Ca2FeNi3 (R-3m), (10-14) surface
functional: ML-DFT-r2SCAN
surface formation energy: 1.17 J/m²

BaReH9 (I-4)
functional: ML-DFT-r2SCAN
B_0: 27.6 GPa

Mg3ScGe6Pt6 (R3m)
functional: ML-DFT-r2SCAN
formation enthalpy: -0.69 eV per atom

Ba2Sr2SbNi8V7O32 (P1), (100) surface
functional: ML-r2SCAN+U
surface formation energy: 0.88 J/m²

InGa2AlO6 (Pbcn)
functional: ML-DFT-r2SCAN
electron band mass: 0.29 mₑ

Cu4Se3S(20-3) (C2/m)
functional: ML-r2SCAN+rVV10
surface formation energy: 0.45 J/m²

ZnSn2Pt21Br36 (C2/c)
functional: ML-DFT-r2SCAN
rigidity modulus: 6.9 GPa

junction between SrHfO3 and KNb0.5Ta0.5O3, coherently strained to (001)-oriented PbZr0.25Sn0.75O3
functional: an ML model of a dielectric-dependent hybrid + spin-orbit coupling
remark: this method failed a lab check
E_c(KTa0.5Nb0.5O3) - E_c(SrHfO3): -2.78 eV

Eu12Ti7S2(31-1) (C2/m)
functional: ML-RPBE
E_ad of N using RPBE: -2.22 eV

amorphous Si43H57 at 1.836 g/cm³
functional: ML-r2SCAN+rVV10
remark: a learned potential made the glass
elastic modulus (E): 48.6 GPa

Ca(100) on top of La2Sn2O7(100)
functional: ML-r2SCAN+rVV10 with HSE06 band edges
remark: this method failed a lab check
electron barrier height: -0.01 eV

CaZn7(O2)8 (R-3)
functional: ML-DFT-r2SCAN
formation enthalpy: -0.98 eV per atom

Mg2Sc3TiS8 (R-3m), Sc and Mg on each other's sites, charge: 0
functional: ML-r2SCAN+rVV10
antisite pair formation energy (nearby sites): 0.50 eV

amorphous Co61Ta14Fe17Y8 alloy
functional: ML-DFT-r2SCAN
remark: a learned potential made the glass; the modulus is about 15% above a fully relaxed glass's
elastic modulus (E): 133 GPa

P42/mnm ZnF2(110) on F-43m GaSb(100)
functional: ML-r2SCAN+rVV10 with HSE06 band edges
E_v(ZnF2) - E_v(GaSb): -5.14 eV

Hf4Ga2CN(0001) (P-3m1)
functional: ML-DFT-PBEsol
work function Φ: 4.60 eV